# Approximate values from a learned model for materials that may not exist

hexagonal HgRb$_{6}$S$_{4}$ in P6$_{3}$mc, No. 186 was studied in ML-r2SCAN+rVV10 and r2SCAN, where its maximum energy harvesting figure of merit equals 2.22 GPa. Within ML-r²SCAN, Gd5Al3O12 in C2 is found to have a calculated density of 6.93 g/cm^3. orthorhombic Al$_{2}$GaNi$_{5}$ in Immm, No. 71 was studied in ML-r²SCAN, where its real relative permittivity (n² − k²) at 633 nm equals -8.7. LaY2Cr in R-3m was studied in ML-r²SCAN, where its bulk-to-shear modulus ratio equals 1.75. barium manganese europium oxide (BaMn2EuO5) in No. 123 was studied in ML-r2SCAN+U, where its RMS Fermi velocity equals 1.72 ×10⁵ m/s. Within ML-r2SCAN+rVV10 with HSE06 band edges, cubic LiBr(110) with a cubic CsBr(110) overlayer is found to have a conduction band offset (film relative to the substrate) of -0.34 eV. Within ML-r²SCAN, tetragonal BaGe$_{2}$PdPt in I$\bar{4}$m2, No. 119 is found to have a reflectivity at 450 nm of 35.9 %. orthorhombic BaCuNiSi in Pmmm, No. 47 was studied in ML-r²SCAN, where its elastic tensor component C$_{33}$ equals 104 GPa. hexagonal Mg$_{2}$O$_{8}$Sn$_{3}$ in P6$_{3}$/m, No. 176 (calculated at 300 K) was studied in ML-r²SCAN, where its frequency ω at which the normalized cumulative κ$_{L}$ reaches 50% equals 57.9 1/cm. Within ML-r²SCAN, tetragonal N$_{2}$SbSc$_{3}$Sr in P4/nmm, No. 129 is found to have a cohesive energy E$_{c}$ of 5.19 eV atom⁻¹. trigonal CuHgO$_{12}$Sb$_{4}$ in P$\bar{3}$1m, No. 162 was studied in ML-r²SCAN, where its Poisson's coefficient ν equals 0.335. Within ML-r²SCAN, GaRuPd2 in P4/mmm is found to have a reflectance at the dip of 58.3 %.